Properties predicted by machine learning for real and hypothetical materials (not first-principles results).

1. amorphous Hf60W31Co9 oxide: ML-r²SCAN+rVV10 (remark: a learned potential made the glass) formation energy -3.02 eV/atom
2. amorphous Ge27Sb7Te12S54 (at.%): ML-r²SCAN+rVV10 (remark: a learned potential made the glass) Young's modulus 17.9 GPa
3. amorphous W52Nb27Ba21 (at.%): ML-r2SCAN (remark: a learned potential made the glass; the modulus is about 15% above a fully relaxed glass's) Young's modulus 53 GPa
4. BaTi4O9 (Pmmn, No. 59), sodium incorporated on the barium sublattice (Na_{Ba}), under the most favorable growth conditions for the defect: ML-r²SCAN with HSE06 band edges (remark: further charges may be stable) formation energy with Fermi level in mid gap 0.52 eV
5. BiNbO4(010) surface (Pnc2, No. 30), from the bulk band edges: ML-HSE06 ionization potential 7.49 eV
6. CuPd(110) on a FeB-type titanium monoboride (210) substrate: ML-r²SCAN+rVV10 (remark: this method failed a lab check) work of separation 4.03 J/m²
7. FeNpTe3(10-3) surface (P21/m, No. 11): ML-r²SCAN+rVV10 surface energy 0.39 J/m²
8. bilayer VRuTe4: ML-r²SCAN+rVV10 (remark: this method failed a lab check) work of separation 0.383 J/m²
9. NbON (C2/m, No. 12), oxygen-on-nitrogen antisite defect (O_{N}): ML-HSE06 (remark: further charges may be stable) transition level above valence band (+1/0) 2.91 eV
10. Li2SO4(023) surface (Cmcm, No. 63): ML-r2SCAN ionization potential 7.17 eV
11. junction between silicon and Si1−xGex (x = 0.03125), pseudomorphic on Ge(001): ML-HSE06 + spin-orbit coupling (remark: this method failed a lab check) hole barrier from the first layer into the second -0.02 eV
12. amorphous In2O3–SnO2–Al2O3–Ga2O3 (45 mol% In2O3, 33.3 mol% SnO2, 10.8 mol% Al2O3, 10.8 mol% Ga2O3): ML-r²SCAN+rVV10 (remark: a learned potential made the glass) formation energy -1.98 eV/atom
13. amorphous ZrO2–BaO (64 mol% ZrO2, 36 mol% BaO): ML-r²SCAN with HSE06's shift (remark: a learned potential made the glass; this method failed a lab check) predicted Tauc gap 5.22 eV
14. TiAsTe (Immm): ML-r2SCAN shear modulus 65 GPa
15. LaZn3Ga2 (C2/m, No. 12): ML-r2SCAN energy of formation -0.45 eV per atom
16. Zr2Ni6Au (C2/m), (20-1) surface: ML-RPBE adsorption energy of OH by RPBE -1.14 eV
17. niobium diselenide contact to 1L tungsten disulfide: ML-r²SCAN+rVV10 unrelaxed work of separation 0.30 J/m²
18. AlAs0.75Sb0.25/AlAs0.625Sb0.375 on In0.625Al0.375As(001): ML-HSE06 + spin-orbit coupling (remark: this method failed a lab check) electron barrier from the first layer into the second 0.11 eV
19. RhTe on GaN(0001): ML-r2SCAN interface energy 1.43 J/m²
20. Na2MnSnS4 (Pc, No. 7): ML-HSE06 electronic permittivity 4.01
21. BaGaON (Pca21, No. 29): ML-r2SCAN static permittivity 17.6
22. GaSiPS (P3m1): ML-r²SCAN+rVV10 energy of formation -0.46 eV per atom
23. MgAgSb (F-43m): ML-r²SCAN+rVV10 energy of formation -0.25 eV per atom
24. In (I4/mmm, No. 139), dilute Ir solute: ML-r2SCAN heat of solution from its element 0.75 eV